Output of a DFT surrogate for real and hypothetical materials (not calculations)

PuH₂Cl₆ [C2/c]; ML-r2SCAN+rVV10; splitting of the top two valence bands: 0.019 eV
Sr₄FeTa₁₀O₃₀ [Imm2]; ML-r2SCAN+U; density ρ: 7.57 g cm⁻³
Ta₄CoRh [P4/mcc]; ML-DFT (r2SCAN); spin polarization at the Fermi level: -2 %
Tb2Cu(SO4)2(TeO3)2 [P-1], at 300 K; ML-DFT (r2SCAN); lattice thermal conductivity along the c axis: 1.96 W m⁻¹ K⁻¹
Ir4CAl3 [R-3m]; ML-DFT (r2SCAN); ε″(633 nm): 15.6
Sn₂AsFSe₄ [P1]; ML-r2SCAN + spin-orbit coupling; conduction-band spin splitting: 26.9 meV
Rb₂NaPaSe₄ [P2/m]; ML-r2SCAN+rVV10 shifted to the HSE06 gap; predicted onset–gap separation (E_onset − E_gap): 0.291 eV
film of bcc Mo(100) on PbFCl-type LaSF(001); ML-r2SCAN+rVV10; interface dipole (ID): -0.53 eV
MgRe₂Ir₃ [P4/mmm]; ML-DFT (r2SCAN); C44: 181.2 GPa
Sb₂(OH)₃Cl [P2₁/c]; ML-r2SCAN+U shifted to the HSE06 gap; predicted onset–gap separation (E_onset − E_gap): 0.148 eV
I41/amd ScVO4(100) on Pm-3m ErMg(100); ML-r2SCAN+rVV10; minimum atom–atom distance between film and substrate: 2.10 angstrom
ScThGe₄ [Amm2]; ML-DFT (r2SCAN); AU: 0.38